Estimates, from a fitted model

Columns: ML-estimated lattice thermal conductivity [W/(m K)]; ML-estimated volume modulus [GPa]; ML-estimated melting point [K]
calcium lithium antimonide (CaLiSb) 2.39 38.6 1471
Rb3Yb2Zn4Bi5 0.92 28.0 993
FeSn2Te 1.88 60 927
BaIn2Te4 0.74 21.6 1159
Nb-Co-In compound NbCoIn 6.5 160 1424
P$_{2}$NbSe$_{4}$ 2.19 23.9 946
RuAs$_{2}$Te 5.1 100 1281
hafnium osmium phosphide (Hf$_{4.13}$Os$_{0.87}$P) 10.5 167 2430